Estimated by a model fitted to DFT

Within estimated r2SCAN+rVV10, the AgCuS(001)/ε-GaSe(0001) interface is found to have a work of separation per unit area of 0.2 J m⁻².

Cmcm YGe(001) on P-62m TaN(10-10) was studied in estimated r2SCAN+rVV10, where its work of separation per unit area equals 3.8 J m⁻².

Within estimated r2SCAN+rVV10, Pnma Co2Si(101) on Cmcm ZrGe2(021) is found to have a work of separation per unit area of 3.6 J m⁻².

Within estimated r2SCAN+rVV10, the Pt₃Si(101̄)/Cr₅B₃(101) interface is found to have a work of separation per unit area of 4.3 J m⁻².